Estimates for ideal, clean interfaces

## Im-3m Mo(111) on P-6m2 NbN(10-11)
ML-estimated r²SCAN+rVV10 results
W_sep: 4.7 J m-2

## orthorhombic YGe3 (010) deposited on monoclinic Gd3BiO3 (100)
ML-estimated r²SCAN+rVV10 results
remark: this method failed a lab check: work of separation
W_sep: 1.9 J m-2

## body-centered cubic W (100) deposited on tetragonal Fe2B (211)
ML-estimated r²SCAN+rVV10 results
W_sep: 5.4 J m-2

## orthorhombic PtSi (101) deposited on hexagonal CdS (0001)A
ML-estimated r²SCAN+rVV10 results
remark: this method failed a lab check: work of separation
W_sep: 1.1 J m-2

## tetragonal TiSb2 (101) deposited on face-centered cubic Pt (110)
ML-estimated r²SCAN+rVV10 results
W_sep: 3.7 J m-2

## MgCu2-type YPt2 (110) deposited on cubic GaSb (110)
ML-estimated r²SCAN+rVV10 results
remark: this method failed a lab check: work of separation
W_sep: 2 J m-2

## B2 TbZn (100) deposited on full-Heusler Co2MnGe (100)
ML-estimated r²SCAN+rVV10 results
W_sep: 4 J m-2

## C2/m Pt3Si(10-1) on Pnma Sb2S3(100)
ML-estimated r²SCAN+rVV10 results
remark: this method failed a lab check: work of separation
W_sep: 1.2 J m-2

## cubic YP (100) deposited on cubic RuSi (110)
ML-estimated r²SCAN+rVV10 results
remark: this method failed a lab check: work of separation
W_sep: 1.8 J m-2

## Fm-3m LaTe(100) on I-4 BPO4(100)
ML-estimated r²SCAN+rVV10 results
remark: this method failed a lab check: work of separation
W_sep: 0.6 J m-2

## cubic ZrB12 (100) deposited on trigonal BaSb2O6 (10-12)
ML-estimated r²SCAN+rVV10 results
remark: this method failed a lab check: work of separation
W_sep: 2.2 J m-2

## B2 TbZn (111) deposited on orthorhombic ScAlN2 (100) [wurtzite (11-20)]
ML-estimated r²SCAN+rVV10 results
remark: this method failed a lab check: work of separation
W_sep: 2.1 J m-2